Properties predicted by machine learning for known or invented materials.

Calculations on V_{O} migration in Ru2Bi2O7 (space group Fd-3m, cubic) (path: the easiest) with ML-r2SCAN on a learned potential's paths yield an Em of 1.22 eV.
With ML-r2SCAN on a learned potential's paths, we obtain for V_{N} migration in Mn3N (space group P6322, hexagonal) (path: the easiest) an Em of 1.57 eV.